Source of all values: a machine-learned model estimating the named method's output, not calculations or measurements. Some random noise has been added.

In the case of a defect pair in hexagonal La2O3 with Si on the O sublattice next to a single Mo interstitial (remark: all defects neutral), the defect-pair binding energy from ML-estimated HSE06 is 2.74 eV.
With the ML-estimated HSE06 functional, the binding energy (neutral pair relative to its separate neutral parts, positive if bound) for the nearest-neighbour configuration of the Cu_Zn substitutional defect and the Br_Se substitutional defect in zinc-blende ZnSe works out to 2.0 eV.
Q: What is the ML-estimated HSE06 pair stabilization energy (energy saved by combining two neutral defects into a neutral complex) for Sc on the Te sublattice immediately neighbouring an extra Cl atom on the monolayer in monolayer MoTe2? A: 3.1 eV.
The ML-estimated HSE06 value of the pair stabilization energy (energy saved by combining two neutral defects into a neutral complex) for the Al_i defect with the Sn_Ti substitutional defect as its nearest neighbour in tetragonal SrTiO3 is 0.3 eV.
With exchange and correlation described by ML-estimated HSE06, the defect-pair binding energy for a pair of adjacent defects in GeO2 (P3121) comprising the Pt interstitial and a single As atom replacing O (remark: all defects neutral) is 3.7 eV.
